These calculated values have been blurred a little, so none is exact

1. baddeleyite-type HfO2, pair made of Hf-site Ta and N in an interstitial position (Ta(Hf)–N(i)): approximate DFT-HSE06 (remark: Ta_Hf–N_i can rearrange into a lower defect; N_i can rearrange into a lower defect) E_bind (neutral defects, energy released on pairing) 2.65 eV